Surrogate-model predictions

* TmMg (100) [Pm-3m]/Tm2O2S (0001) [P-3m1] stack: ML-predicted r²SCAN+rVV10 (remark: this method failed a lab check: work of separation) work of separation W_sep 2.3 J m-2
* GaO2H (100) [Pnma]/PbSe (100) [Fm-3m] stack: ML-predicted r²SCAN+rVV10 work of separation W_sep 0.4 J m-2